Estimates for ideal, clean interfaces

compound, method, remark, work of separation [J/m²]
film of NiSi2(110) on MgSe2(100), ML-estimated r2SCAN+rVV10, this method failed a lab check: work of separation, 0.75
film of ZrRu(111) on Ga(111), ML-estimated r2SCAN+rVV10, -, 4.16
film of TiSb2(101) on Ru(10-10), ML-estimated r2SCAN+rVV10, -, 3.61
film of ThTe(110) on AlSb(110), ML-estimated r2SCAN+rVV10, this method failed a lab check: work of separation, 1.07
CoAl(110)/Si-ended Ti3SiC2(0001), ML-estimated r2SCAN+rVV10, "this method has passed no lab check, and failed one on pairs that react", 3.77
film of NdS2(100) on Sr3Sn2O7(100), ML-estimated r2SCAN+rVV10, -, 1.12
film of Cu(111) on NaLuS2(0001), ML-estimated r2SCAN+rVV10, this method failed a lab check: work of separation, 0.52
film of Cr2AlC(0001) on HfGe2(021), ML-estimated r2SCAN+rVV10, -, 3.88
film of Nb3Sn(110) on MgH2(100), ML-estimated r2SCAN+rVV10, this method failed a lab check: work of separation, 2.59
film of Co2FeAl(111) on Ca4Bi2O(001), ML-estimated r2SCAN+rVV10, this method failed a lab check: work of separation, 1.57
film of YbPd(110) on Al(111), ML-estimated r2SCAN+rVV10, -, 2.3
film of BaNb4O6(001) on Cr(100), ML-estimated r2SCAN+rVV10, -, 2.86
Pm-3m VIr3(100) on F-43m InAs(100), ML-estimated r2SCAN+rVV10, this method failed a lab check: work of separation, 3.55
film of LiGa(110) on Ta3B2(100), ML-estimated r2SCAN+rVV10, -, 2.76
P63/mmc V2AlC(10-10) on I41/amd Sn(100), ML-estimated r2SCAN+rVV10, -, 1.53
Immm Nb3B4(001) on R-3m CuRhO2(10-14), ML-estimated r2SCAN+rVV10, this method failed a lab check: work of separation, 4.34
P41212 Ti5Si4(001) on I4/mmm Ca4Sb2O(001), ML-estimated r2SCAN+rVV10, this method failed a lab check: work of separation, 1.58
film of Zn(0001) on Ca(110), ML-estimated r2SCAN+rVV10, -, 1.58
film of Ta5Si3(110) on Nb3Se4(10-10), ML-estimated r2SCAN+rVV10, -, 2.23
film of NbRh3(110) on YCrO3(001), ML-estimated r2SCAN+rVV10, this method failed a lab check: work of separation, 2.79
film of ZnPdF6(0001) on Tm2O2S(0001), ML-estimated r2SCAN+rVV10, -, 1.22
Pd(001)/rutile-type SiO2(100), ML-estimated r2SCAN+rVV10, this method failed a lab check: a work of adhesion's change between two substrates, 0.52
film of VRh3(100) on Al(100), ML-estimated r2SCAN+rVV10, -, 5.21
La(001)/rutile-type GeO2(110), ML-estimated r2SCAN+rVV10, this method failed a lab check: a work of adhesion's change between two substrates, 2.62